Estimates from a network trained on simulations for real and hypothetical materials (not calculations)

[ML-r2SCAN+rVV10] amorphous B₇₃N₂₇ (at.%, ρ = 2.512 g/cm³) (remark: a learned potential made the glass): E_form = -0.35 eV per atom
[ML-r²SCAN] Ca₄AuSnN₂ (space group Amm2, #38): K_0 = 57 GPa
[ML-r2SCAN+rVV10 with HSE06 band edges] Pt₃Sn(111) on a HfO₂(111) (baddeleyite type) substrate: n-type Schottky barrier height = 2.32 eV
[ML-r²SCAN] Ca₂HfN₂ (space group R-3m, #166): predicted bandgap energy = 0.00 eV
[ML-r2SCAN with HSE06 band edges] Sr₃WO₆ (space group R-3, #148), La_Sr defect, in the growth regime where the defect forms most readily (remark: further charges may be stable): energy of defect formation with the Fermi level at the gap centre = -0.97 eV
[ML-r²SCAN] Mo3Ge on InAlP2(110): γ_int = 1.28 J/m²
[ML-DD-RSH-CAM] LuCaO₂ (space group P6₃/mmc, #194), Caᵢ defect (remark: further charges may be stable): (1+/0) defect level above the top of the valence band = 1.75 eV
[ML-r²SCAN] ScZrTi₂Bi₂ (space group I4mm, #107), (001) surface: E_ad of H using r²SCAN = -0.15 eV